Estimated by a model fitted to DFT

We ran estimated DFT-HSE06 on C on N's site next to Hf on Ga's site in wurtzite GaN in P63mc and found that its binding energy (positive if they attract) (C_N(-1) + Hf_Ga(+1) → C_N–Hf_Ga(0)) is 0.5 eV.

We ran ML-DFT-HSE06 on a F-on-P substitution complexed with a Ni-on-In substitution in zincblende InP in F4̄3m, #216 and found that its binding energy (positive if they attract) (between neutral defects) is 1.67 eV.

We ran ML-DFT-HSE06 on a Ba-on-Ge substitution complexed with a S-on-O substitution in rutile GeO₂ and found that its binding energy (positive if they attract) (Ba_Ge(0) + S_O(+4) → Ba_Ge–S_O(+4)) is 4.35 eV.

When a Sb substitutional complexed with a H interstitial in cubic diamond (C) is calculated with estimated DFT-HSE06, the binding energy (positive if they attract) (Sb_C(+1) + H_i(+1) → Sb_C–H_i(+2)) is -0.68 eV.

When a S-on-O substitution complexed with a Sn-on-Al substitution in α-Al₂O₃ is calculated with estimated DFT-HSE06, the binding energy (positive if they attract) (S_O(0) + Sn_Al(+1) → S_O–Sn_Al(+1)) is 0.41 eV.

We ran ML-predicted DFT-HSE06 on a Re-on-Hf substitution complexed with a Mn interstitial in monoclinic HfO₂ in P2₁/c, #14 and found that its binding energy (positive if they attract) (Re_Hf(+2) + Mn_i(+3) → Re_Hf–Mn_i(+5)) is -0.99 eV.

When a F-on-O substitution complexed with a S-on-O substitution in zircon-type HfSiO₄ is calculated with ML-estimated DFT-HSE06, the binding energy (positive if they attract) (between neutral defects) is 0.47 eV.

We ran estimated DFT-HSE06 on a P-on-O substitution complexed with a P-on-Zn substitution in InGaZnO₄ in P2/m, #10 (ordered alloy phase) and found that its binding energy (positive if they attract) (between neutral defects) is 2.16 eV.

When a N-on-O substitution complexed with an Y-on-Zr substitution in ordered Hf₀.₅Zr₀.₅O₂ in Pc, #7 (ordered alloy phase) is calculated with ML-estimated DFT-HSE06, the binding energy (positive if they attract) (N_O(+1) + Y_Zr(-1) → N_O–Y_Zr(0)) is 0.23 eV.

When an In-on-Si substitution complexed with a Li-on-Si substitution in sinoite (Si₂N₂O) is calculated with ML-estimated DFT-HSE06, the binding energy (positive if they attract) (In_Si(0) + Li_Si(0) → In_Si–Li_Si(0)) is 1.29 eV.

When a Mg-on-Al substitution complexed with a C interstitial in wurtzite AlN in P6₃mc, #186 is calculated with ML-DFT-HSE06, the binding energy (positive if they attract) (between neutral defects) is 2.77 eV.

We ran ML-DFT-HSE06 on a Sb substitutional complexed with a Zn substitutional in diamond cubic Si in Fd3̄m, #227 and found that its binding energy (positive if they attract) (Fermi level at the conduction band's bottom) is 1.2 eV.

We ran ML-DFT-HSE06 on antisite Si on the C sublattice complexed with a Li interstitial in 4H-SiC in P6₃mc, #186 and found that its binding energy (positive if they attract) (Fermi level at the conduction band's bottom) is 0.52 eV.

When a Sr-on-Ga substitution complexed with a Ga-site vacancy in monoclinic Ga₂O₃ is calculated with estimated DFT-HSE06, the binding energy (positive if they attract) (Sr_Ga(-1) + v_Ga(0) → Sr_Ga–v_Ga(-1)) is 1.41 eV.

When Mo on Sn's site next to Si on Sn's site in rutile SnO2 in P42/mnm is calculated with ML-estimated DFT-HSE06, the binding energy (positive if they attract) (Mo_Sn(0) + Si_Sn(0) → Mo_Sn–Si_Sn(0)) is 0.11 eV.

We ran surrogate DFT-HSE06 on Mg on Zr's site next to S on O's site in monoclinic ZrO2 in P21/c and found that its binding energy (positive if they attract) (Fermi level at the host's own trapped hole's level) is 2.74 eV.

When As on O's site next to interstitial Cu in wurtzite BeO in P63mc is calculated with surrogate DFT-HSE06, the binding energy (positive if they attract) (between neutral defects) is 5.65 eV.

When a Se substitutional complexed with a F interstitial in Ge-I is calculated with ML-estimated DFT-HSE06, the binding energy (positive if they attract) (Se_Ge(+2) + F_i(-1) → Se_Ge–F_i(+1)) is 0.86 eV.

We ran ML-estimated DFT-HSE06 on C on Te's site next to interstitial H in zinc-blende CdTe in F-43m and found that its binding energy (positive if they attract) (Fermi level at mid-gap) is 1.88 eV.

We ran ML-predicted DFT-HSE06 on a B-on-Si substitution complexed with a Li interstitial in β-Si₃N₄ in P6₃/m, #176 and found that its binding energy (positive if they attract) (B_Si(0) + Li_i(+1) → B_Si–Li_i(+1)) is 0.47 eV.

When a S-on-O substitution complexed with a Sn-on-Y substitution in C-type Y₂O₃ is calculated with ML-predicted DFT-HSE06, the binding energy (positive if they attract) (Fermi level at mid-gap) is 0.95 eV.

When a Na-on-Si substitution complexed with a C interstitial in alpha-quartz SiO₂ in P3₂21, #154 is calculated with ML-predicted DFT-HSE06, the binding energy (positive if they attract) (Na_Si(-2) + C_i(+1) → Na_Si–C_i(-1)) is 4.7 eV.

We ran surrogate DFT-HSE06 on an Al-on-Zn substitution complexed with a Cr interstitial in sphalerite (ZnS) and found that its binding energy (positive if they attract) (Al_Zn(+1) + Cr_i(0) → Al_Zn–Cr_i(+1)) is 0.23 eV.

We ran ML-estimated DFT-HSE06 on a Ca-on-Mo substitution complexed with a Hf-on-Mo substitution in 2H-MoS₂ in P6₃/mmc, #194 and found that its binding energy (positive if they attract) (Ca_Mo(-2) + Hf_Mo(-1) → Ca_Mo–Hf_Mo(-3)) is -0.48 eV.